Cu2ZnMo2O8 (space group P21/c), O migration by the vacancy mechanism, charge: -2, path: the easiest / ML-HSE06 on a learned potential's paths / Em: 0.72 eV